Estimates, from a fitted model

Columns: ML-estimated volume per atom V₀ [Å³ per atom]; ML-estimated formation energy [eV/at.]; ML-estimated bulk modulus [gigapascals]; ML-estimated Debye θ [kelvin]
SrMgV$_2$O$_7$: 13.23 -2.8 67 425
In$_2$As$_2$H$_{16}$O$_4$Te$_7$P$_2$: 17.84 -0.42 12.9 175
Li$_3$Co$_2$Se$_4$: 18.76 -0.8 36.5 237
Pr$_2$GaCoO$_6$: 11.41 -2.8 181 463
La$_2$P$_3$H$_7$NO$_{13}$: 10.97 -2.2 56 389
CaGe$_2$N$_2$S$_2$: 17.55 -0.79 67 383
Sr$_4$Nb$_2$WO$_{12}$: 13.24 -3.1 115 411
Pt$_4$P$_7$Ir$_8$: 14.59 -0.55 263 294
BO$_{0.21}$F$_{0.79}$BiSSe: 20.6 -1.0 34.1 191
NiP$_2$C$_{12}$Se$_4$Br$_{28}$: 28.8 -0.09 9.2 119
GdAs3C3NClO13: 16.12 -1.6 37.0 289
KYC8Al8 (space group P4/mcc): 12.43 -0.30 136 720
Li$_2$Gd$_3$PO$_8$: 12.06 -3.3 121 428
Nd$_{11}$Bi$_7$O$_4$ (space group #62): 26.9 -1.8 71 200
Tl$_5$Al$_2$S$_4$Br$_9$: 30.6 -0.9 15.6 119
AsHoNiO$_5$ (space group #2): 11.97 -2.3 128 435